formula; space group; case; theory; migration energy [eV]
hexagonal Ga5C3As; P6_3mc; Ga hopping between interstitial positions, ion charge: 3, path: the easiest; ML-r2SCAN on a learned potential's paths; 0.54